Estimates for ideal, clean interfaces

surrogate r²SCAN+rVV10 predicts that the Nb-terminated Nb2AlC(0001)/Sb(0001) interface (remark: this method has passed no lab check, and failed one on pairs that react) has an ideal work of separation (W_sep) of 2.22 J/m^2.

surrogate r²SCAN+rVV10 gives Fm-3m YSe(100) on Pnma PbCl2(100) (remark: this method failed a lab check: work of separation) a separation work of 0.79 J/m^2.

surrogate r²SCAN+rVV10 gives Pnma Ni2Si(100) on C2/c NdB3O6(10-1) (remark: this method failed a lab check: work of separation) a separation work of 1 J/m^2.

surrogate r²SCAN+rVV10 predicts that Im-3m W(110) on P6/mmm YB2(11-20) has a separation work of 3.88 J/m^2.

surrogate r²SCAN+rVV10 predicts that P6/mmm NbAu2(11-20) on P6422 TaSi2(0001) has a separation work of 3.9 J/m^2.

surrogate r²SCAN+rVV10 predicts that MoO2(010) [P21/c]/Bi2O3(010) [P21/c] (remark: this method failed a lab check: work of separation) has a separation work of 0.46 J/m^2.

surrogate r²SCAN+rVV10 gives ThP(100) [Fm-3m]/Ta2C(01-11) [P-3m1] a separation work of 2.27 J/m^2.

surrogate r²SCAN+rVV10 predicts that K2SiF6(110) [Fm-3m]/NaMgF3(001) [Pnma] has a separation work of 0.49 J/m^2.

surrogate r²SCAN+rVV10 gives Fm-3m NiO(100) on P63/mmc BaAgP(10-12) a separation work of 0.82 J/m^2.

surrogate r²SCAN+rVV10 gives I-42d CuAlSe2(110) on F-43m AlP(110) a separation work of 1.73 J/m^2.

surrogate r²SCAN+rVV10 gives TaN(10-11) [P-6m2]/Ag3Sn(021) [Pmmn] a separation work of 2.76 J/m^2.

surrogate r²SCAN+rVV10 gives Ta3B2(111) [P4/mbm]/Hf(0001) [P63/mmc] a separation work of 4.67 J/m^2.

surrogate r²SCAN+rVV10 gives Ho(0001) [P63/mmc]/Fe3Al2Si3(001) [P-1] (remark: this method failed a lab check: work of separation) a separation work of 3.39 J/m^2.

surrogate r²SCAN+rVV10 predicts that PrOI(001) [P4/nmm]/Mg2Sn(111) [Fm-3m] has a separation work of 0.27 J/m^2.

surrogate r²SCAN+rVV10 gives NbP(103) [I41md]/WB(001) [I41/amd] a separation work of 2.71 J/m^2.

surrogate r²SCAN+rVV10 predicts that Ti5Si3(0001) [P63/mcm]/Si3N4(0001) [P63/m] (remark: this method failed a lab check: work of separation) has a separation work of 3.78 J/m^2.

surrogate r²SCAN+rVV10 predicts that Ti3AlC2(0001) [P63/mmc]/MnIr(110) [P4/mmm] has a separation work of 4.98 J/m^2.

surrogate r²SCAN+rVV10 predicts that I4/mcm Ta2Si(101) on R-3m RbTbS2(10-11) (remark: this method failed a lab check: work of separation) has a separation work of 1.11 J/m^2.

surrogate r²SCAN+rVV10 gives P42/mnm MnO2(100) on P212121 BaSiO3(001) a separation work of 0.94 J/m^2.

surrogate r²SCAN+rVV10 gives ZrSi(010) [Cmcm]/ScRh3(110) [Pm-3m] a separation work of 4.31 J/m^2.

surrogate r²SCAN+rVV10 gives Ni3S2(10-11) [R32]/FeAl3Si2(001) [Pbcn] a separation work of 2.12 J/m^2.

surrogate r²SCAN+rVV10 gives Ru5Si3(110) [Pbam]/HfO2(110) [Fm-3m] (remark: this method failed a lab check: work of separation) a separation work of 1.66 J/m^2.

surrogate r²SCAN+rVV10 predicts that Fm-3m NbC(100) on Pm-3n Mo3Si(100) has a separation work of 2.69 J/m^2.

surrogate r²SCAN+rVV10 predicts that P21212 Pd7Se4(010) on I4/mmm TiAl3(112) has a separation work of 2.98 J/m^2.